Source of all values: a machine-learned model estimating the named method's output, not calculations or measurements. Some random noise has been added.

The estimated r2SCAN number for the interfacial dopant segregation energy of the Au_i defect in the interfacial region of Nb$_3$Rh/silicon(110) (remark: an idealized interface) is -2.5 eV.
Entry for the Cr-F pair (Crᵢ–F_Sb) in zincblende GaSb (No. 216): estimated HSE06 binding energy (positive if they attract) (between neutral defects) = 1.82 eV.
For an extra Au atom between lattice sites at the germanium(110) face beneath a layer of tantalum disilicide (CrSi2 type) (remark: an idealized interface), the segregation energy (negative when the best interface site is more stable than a site inside the semiconductor) expected from estimated r2SCAN is about -2.3 eV.
Evaluating the energy of segregation (dopant at the optimal interface site minus dopant in the semiconductor) for the Nb interstitial in the interfacial region of Rh$_2$Ge/silicon(001) (remark: an idealized interface) with estimated r2SCAN gives -2.0 eV.
The estimated HSE06 value of the trap binding energy (last interstitial only, all species neutral, positive if trapped) for the Cu interstitial bound to a vacancy with two Zn on neighbouring lattice sites in germanium (Ge) is about 2.34 eV.
If you need the interfacial segregation energy (energy at the preferred interface site, taking the semiconductor interior as zero) for Sb on a host lattice site placed at the nickel germanide (MnP type)-on-silicon(001) interface (remark: an idealized interface), estimated r2SCAN gives -0.62 eV.
The short answer is that the estimated r2SCAN segregation energy (best interface site versus semiconductor bulk, negative values favour pile-up) for C at a site normally held by Si at the buried interface of antimony-covered silicon(111) (remark: an idealized interface) is 0.02 eV.
The entry for a complex of substitutional Hf and substitutional Se in Si records the estimated HSE06 binding energy (positive if they attract) (between neutral defects) as 1.71 eV.
For α-germanium containing one Ag atom in an interstitial position attached to a vacancy decorated with two S on adjacent substitutional sites, estimated HSE06 gives the incremental binding energy (separate cluster and interstitial minus the combined complex, all neutral) as 2.74 eV.
The estimated r2SCAN result for the relaxed work of separation (cost per unit area of detaching the film, with the impurity on the more favourable face) of lead(001) deposited over an amount of N equivalent to 1.00 ML on rhodium silicide (110) (remark: not checked against measurements) is about 0.9 J/m2.
Note that the estimated HSE06 pair binding energy for neutral pair from neutral constituents (positive = bound) for a substitutional bromine impurity at the arsenic site neighboring zinc at an interstitial site in AlAs is about 0.33 eV.
Evaluating the segregation energy (dopant energy at the best interface site minus that inside the semiconductor) for the Ru interstitial at the interface between vanadium disilicide (CrSi2 type) and silicon(110) (remark: an idealized interface) with estimated r2SCAN gives -3.0 eV.
The relaxed separation work (lower of the values for leaving the impurity on the film or on the substrate) that estimated r2SCAN assigns to the iridium(111)-on-Ti-terminated Ti$_2$AlN(0001) interface carrying a sheet density of 3.7e14 B atoms per cm² (remark: not checked against measurements) is 5.46 J/m2.
The estimated HSE06 number for the association energy (positive = bound) for neutral defects of interstitial Ni next to interstitial Sc in rutile TiO2 (P42/mnm) is about -0.5 eV.
